triclinic C20H14O2 (P-1), point defect F_O | ML-hybrid DFT (HSE06) (remark: further charges may be stable) | transition level ε(0/+) measured from the VBM 1.2 eV
Be2Ga2SnO7 (Cmc21), Ga on Be's site | ML-r2SCAN with HSE06 band edges (remark: further charges may be stable) | transition level ε(0/+) measured from the VBM 4.3 eV
CuZn2InSe4 (I-42m), Li on Zn's site | ML-hybrid DFT (HSE06) (remark: further charges may be stable) | transition level ε(0/+) measured from the VBM 0.0 eV
rhombohedral Be4OS3 (R3m), vanadium on the Be site | ML-r2SCAN with HSE06 band edges (remark: further charges may be stable) | transition level ε(0/+) measured from the VBM 2.1 eV
orthorhombic Mg2VN3 (Cmc21), point defect O_N | ML-hybrid DFT (HSE06) (remark: further charges may be stable) | transition level ε(0/+) measured from the VBM 2.1 eV
tetragonal Zn2GeSiP4 (I-4), point defect As_Si | ML-DD-RSH-CAM (remark: further charges may be stable) | transition level ε(0/+) measured from the VBM 1.5 eV
rhombohedral As2Te2O (R-3m), point defect As_i | ML-hybrid DFT (HSE06) (remark: further charges may be stable) | transition level ε(0/+) measured from the VBM 0.9 eV
rhombohedral CsTmS2 (R-3m), point defect P_S | ML-hybrid DFT (HSE06) (remark: further charges may be stable; 4f levels left out) | transition level ε(0/+) measured from the VBM 0.9 eV
orthorhombic C28H32N2O4S4 (Pna21), point defect Tb_H | ML-hybrid DFT (HSE06) (remark: further charges may be stable; 4f levels left out) | transition level ε(0/+) measured from the VBM 1.7 eV
triclinic Li3Zn2Be2Al3S10 (P-1), point defect O_S | ML-hybrid DFT (HSE06) (remark: further charges may be stable) | transition level ε(0/+) measured from the VBM 0.3 eV
rhombohedral Cd4TeSe3 (R3m), point defect In_Cd | ML-r2SCAN+rVV10 with HSE06 band edges (remark: further charges may be stable) | transition level ε(0/+) measured from the VBM 0.9 eV
tetragonal Zn2SnGeP4 (I-4), point defect Ge_i | ML-r2SCAN with HSE06 band edges (remark: further charges may be stable) | transition level ε(0/+) measured from the VBM 1.0 eV
Sr2InNbO6 (P21/c), La on Sr's site | ML-r2SCAN with HSE06 band edges (remark: further charges may be stable) | transition level ε(0/+) measured from the VBM 4.5 eV
tetragonal Mg2HgCdSe4 (I-42m), point defect Cr_Mg | ML-hybrid DFT (HSE06) (remark: further charges may be stable) | transition level ε(0/+) measured from the VBM 0.7 eV
monoclinic Ga4TiO8 (C2/m), point defect Al_Ga | ML-hybrid DFT (HSE06) (remark: further charges may be stable) | transition level ε(0/+) measured from the VBM 0.8 eV
hexagonal CsSc(SeO3)2 (P63mc), point defect Fe_Cs | ML-r2SCAN with HSE06 band edges (remark: further charges may be stable) | transition level ε(0/+) measured from the VBM 2.9 eV
InGaP2 (I-42d), Sn on Ga's site | ML-r2SCAN with HSE06 band edges (remark: further charges may be stable) | transition level ε(0/+) measured from the VBM 1.9 eV
tetragonal YNbO4 (I41/a), point defect Cl_O | ML-hybrid DFT (HSE06) (remark: further charges may be stable) | transition level ε(0/+) measured from the VBM 3.9 eV
Y2Mo4O15 (P21/c), Zr on Y's site | ML-r2SCAN with HSE06 band edges (remark: further charges may be stable) | transition level ε(0/+) measured from the VBM 3.8 eV
tetragonal GeB2Te (I-42d), point defect B_i | ML-hybrid DFT (HSE06) (remark: further charges may be stable) | transition level ε(0/+) measured from the VBM 0.6 eV
Mg2Al2Se5 (P-3m1), interstitial Se | ML-r2SCAN+rVV10 with HSE06 band edges (remark: further charges may be stable) | transition level ε(0/+) measured from the VBM 0.7 eV
orthorhombic MnTi2O4 (Pnnm), point defect Al_Ti | ML-DD-RSH-CAM (remark: further charges may be stable) | transition level ε(0/+) measured from the VBM 0.8 eV
K3Ag3As2 (R-3m), O on As's site | ML-r2SCAN+rVV10 with HSE06 band edges (remark: further charges may be stable) | transition level ε(0/+) measured from the VBM 1.2 eV
triclinic Au3ScO6 (P-1), point defect F_O | ML-r2SCAN with HSE06 band edges (remark: further charges may be stable) | transition level ε(0/+) measured from the VBM 1.4 eV